Estimated by a model fitted to DFT

At the surrogate r2SCAN+rVV10 level, a cubic TmAu (111)/cubic CoSi (110) junction shows an interface separation energy of 3.07 J/m².
According to surrogate r2SCAN+rVV10, P63/mmc PtSn(10-10) on Pm-3m SrMnO3(100) (remark: this method failed a lab check: work of separation) has an interface separation energy of 1.79 J/m².